Q: What does ML-r2SCAN+rVV10 give for glassy Ta0.4Ti0.31Al0.29O2.055 (remark: a learned potential made the glass)?
A: The mass density is 5.6 g cm⁻³.

Q: What does ML-r2SCAN give for Se-doped Cu at 500 K?
A: The GB segregation free energy is -0.8 eV.

Task: estimate the ML-r2SCAN+rVV10 result for CsY3Tl2Se2S4 (R3m).
Answer: hole mass 0.6 mₑ

Task: estimate the ML-r2SCAN+U+rVV10 and HSE06 result for K5LiPuNi2Cl15 (C2/c).
Answer: electronic part of the relative permittivity (ε_el) 3.1

Q: What does ML-r2SCAN give for SrYAl3O7 (Cmm2)?
A: The electronic part of the relative permittivity (ε_el) is 3.0.

Q: What does ML-r2SCAN with HSE06's shift give for glassy Hf0.61Al0.21Si0.18O1.895 (remark: a learned potential made the glass; this method failed a lab check)?
A: The predicted Tauc gap energy E_T is 5.7 eV.

Task: estimate the ML-r2SCAN+rVV10 result for CsBaP (F-43m) (remark: without LO-TO splitting).
Answer: maximum zone-center phonon frequency (no LO-TO splitting) 163 1/cm

Task: estimate the ML-r2SCAN result for Ca10Nb6O25 (P-6).
Answer: rigidity modulus 55 GPa

Q: What does ML-r2SCAN+rVV10 with HSE06 band edges give for cubic CdTe(111)B with a cubic Ca3SnO(110) overlayer?
A: The valence band lineup (Ca3SnO measured from CdTe) is 1.6 eV.

Q: What does ML-r2SCAN+rVV10 with HSE06 band edges give for cubic BaSnO3(100) with an orthorhombic LaYO3(100) overlayer, fit 3?
A: The valence band lineup (LaYO3 measured from BaSnO3) is 0.5 eV.

Task: estimate the ML-r2SCAN+rVV10 with HSE06 band edges result for cubic GaAs(111)A with an orthorhombic Ag2SeO4(001) overlayer, fit 2.
Answer: valence band lineup (Ag2SeO4 measured from GaAs) -1.5 eV

Q: What does ML-HSE06 give for glassy SiLaMgOxNy (Si:La:Mg = 56:29:15, O:N = 83:17) (remark: a learned potential made the glass)?
A: The predicted bandgap with tail states is 4.6 eV.

Q: What does an ML model of a learned potential give for glassy Si0.52La0.48O1.76?
A: The mass density is 4.5 g cm⁻³.

Q: What does ML-r2SCAN with HSE06 band edges give for NbZn3/Ge(110) (remark: this method failed a lab check)?
A: The n-type barrier height is 0.5 eV.

Task: estimate the ML-r2SCAN+U+rVV10 result for Ag3MnCl7 (Pnnm).
Answer: ΔE_f -0.9 eV per atom

Q: What does ML-r2SCAN give for ScRu on Al2O3 (remark: a learned potential made the glass; this method failed a lab check)?
A: The EWF is 3.6 eV.

Q: What does ML-r2SCAN+rVV10 with HSE06 band edges give for the Tl(10-10)/1L WSSe (S side down) contact (remark: this method failed a lab check)?
A: The n-type barrier height is 0.2 eV.

Q: What does ML-r2SCAN+rVV10 give for YAgMo2O8 (P-1)?
A: The κ_L (avg., isotopically pure, 300 K, r2SCAN-BTE) is 1.5 W/mK.

Task: estimate the ML-HSE06 result for O_As in RhSbAs (P2_1/c) (remark: further charges may be stable).
Answer: (0/-) thermodynamic transition level above the valence band edge 0.3 eV

Task: estimate the ML-r2SCAN+rVV10 result for monolayer α-In2Se3 (tetrahedral In down) on Sb(01-12).
Answer: unrelaxed work of adhesion 0.3 J m⁻²

Task: estimate the ML-r2SCAN+rVV10 result for amorphous Al52Sn34In14 oxide (remark: a learned potential made the glass).
Answer: mass density 5.1 g cm⁻³

Task: estimate the ML-r2SCAN0 result for Rb4Re2O9 (C2/c) (remark: without LO-TO splitting).
Answer: maximum zone-center phonon frequency (no LO-TO splitting) 975 1/cm

Q: What does ML-r2SCAN+rVV10 give for Cr4Au3S (P6_3/mmc)?
A: The B_0 is 114 GPa.

Q: What does ML-r2SCAN give for a HgZnSeI2(100) slab (Cm)?
A: The surface energy σ is 0.1 J m⁻².